Neural-network predictions for possibly hypothetical materials (not calculations):

Calculations on the (110) surface of Er3Fe5O12 [Ia-3d] (from the bulk band edges) with ML-DFT-r2SCAN (remark: 4f levels left out) yield an ionization potential of 5.98 eV.